Machine-learning estimates, not calculations

{"formula": "monoclinic ZrO2", "case": "extra Na atom between lattice sites in the first coordination shell of F substituting for O", "xc": "ML-estimated HSE06", "remark": "shallow levels aren't counted", "position of the +2/0 level above the VBM [eV]": 4.81}
{"formula": "alpha-Al2O3", "case": "V_Al vacancy next to a Li_i interstitial", "xc": "ML-predicted HSE06", "energy gain upon v_Al(-1) + Li_i(+1) → v_Al–Li_i(0) [eV]": 2.27}
{"formula": "zinc-blende ZnS", "case": "Lu_Zn substitutional defect directly beside Ga on the S sublattice", "xc": "surrogate HSE06", "remark": "shallow levels aren't counted", "transition level above valence band (+1/0) [eV]": 1.19}
{"formula": "bulk hexagonal BN", "case": "arsenic replacing a boron atom next to silicon substituting for boron", "xc": "surrogate HSE06", "stabilization energy of the pair in As_B(0) + Si_B(-1) → As_B–Si_B(-1) [eV]": 0.97}